1. monolayer gallium(II) sulfide/dicalcium nitride: ML-r2SCAN+rVV10 unrelaxed separation energy per unit area 1.38 J/m^2
2. monolayer α-In₂Se₃ (tetrahedral indium down)/molybdenum(110): ML-r2SCAN+rVV10 unrelaxed separation energy per unit area 5.17 J/m^2
3. monolayer molybdenum ditelluride/CuZn(110): ML-r2SCAN+rVV10 unrelaxed separation energy per unit area 0.70 J/m^2
4. monolayer tungsten diselenide/titanium carbide (100): ML-r2SCAN+rVV10 unrelaxed separation energy per unit area 0.43 J/m^2
5. monolayer platinum disulfide/1T-TaS₂: ML-r2SCAN+rVV10 unrelaxed separation energy per unit area 0.28 J/m^2
6. monolayer α-In₂Se₃ (tetrahedral indium down)/cobalt(0001): ML-r2SCAN+rVV10 unrelaxed separation energy per unit area 2.00 J/m^2
7. monolayer antimonene/iridium oxide (110): ML-r2SCAN+rVV10 unrelaxed separation energy per unit area 2.43 J/m^2
8. monolayer GaTe on Bi(0001): ML-r2SCAN+rVV10 unrelaxed separation energy per unit area 0.23 J/m^2
9. monolayer gallium selenide/zirconium silicon sulfide: ML-r2SCAN+rVV10 unrelaxed separation energy per unit area 0.27 J/m^2
10. monolayer indium monoselenide/zinc(0001): ML-r2SCAN+rVV10 unrelaxed separation energy per unit area 0.35 J/m^2
11. monolayer germanium monosulfide/palladium ditelluride: ML-r2SCAN+rVV10 unrelaxed separation energy per unit area 0.34 J/m^2
12. monolayer tin monosulfide/titanium diselenide: ML-r2SCAN+rVV10 unrelaxed separation energy per unit area 0.35 J/m^2
13. monolayer ZrNCl on V(100): ML-r2SCAN+rVV10 unrelaxed separation energy per unit area 1.45 J/m^2
14. monolayer gallium telluride/niobium nitride (100): ML-r2SCAN+rVV10 unrelaxed separation energy per unit area 0.86 J/m^2
15. monolayer platinum ditelluride/nickel ditelluride: ML-r2SCAN+rVV10 unrelaxed separation energy per unit area 0.40 J/m^2
16. monolayer MoSSe (Se side down)/tantalum nitride (100): ML-r2SCAN+rVV10 unrelaxed separation energy per unit area 1.24 J/m^2
17. monolayer zirconium disulfide/arsenic(0001): ML-r2SCAN+rVV10 unrelaxed separation energy per unit area 0.31 J/m^2
18. monolayer palladium disulfide/rhodium(110): ML-r2SCAN+rVV10 unrelaxed separation energy per unit area 2.54 J/m^2
19. monolayer InSe on Sb(01-12): ML-r2SCAN+rVV10 unrelaxed separation energy per unit area 0.30 J/m^2
20. monolayer PtSe2 on Ru(11-20): ML-r2SCAN+rVV10 unrelaxed separation energy per unit area 3.88 J/m^2
21. monolayer bismuth selenide/cobalt(0001): ML-r2SCAN+rVV10 unrelaxed separation energy per unit area 1.94 J/m^2
22. monolayer gallium selenide/gold(111): ML-r2SCAN+rVV10 unrelaxed separation energy per unit area 0.50 J/m^2
23. monolayer hafnium diselenide/zirconium silicon sulfide: ML-r2SCAN+rVV10 unrelaxed separation energy per unit area 0.27 J/m^2
24. monolayer indium monoselenide/osmium(0001): ML-r2SCAN+rVV10 unrelaxed separation energy per unit area 2.15 J/m^2
25. monolayer ZrS2 on Sb(0001): ML-r2SCAN+rVV10 unrelaxed separation energy per unit area 0.28 J/m^2
26. monolayer zirconium disulfide/iridium(111): ML-r2SCAN+rVV10 unrelaxed separation energy per unit area 1.67 J/m^2
27. monolayer bismuth oxyiodide/antimony(0001): ML-r2SCAN+rVV10 unrelaxed separation energy per unit area 0.23 J/m^2
28. monolayer MoSSe (Se side down)/cadmium(10-10): ML-r2SCAN+rVV10 unrelaxed separation energy per unit area 0.43 J/m^2
29. monolayer h-BN/vanadium disulfide: ML-r2SCAN+rVV10 unrelaxed separation energy per unit area 0.30 J/m^2
30. monolayer palladium diselenide/copper(110): ML-r2SCAN+rVV10 unrelaxed separation energy per unit area 1.90 J/m^2
31. monolayer MoSSe (Se side down)/palladium ditelluride: ML-r2SCAN+rVV10 unrelaxed separation energy per unit area 0.30 J/m^2
32. monolayer BiOBr on AuAl2(111): ML-r2SCAN+rVV10 unrelaxed separation energy per unit area 0.33 J/m^2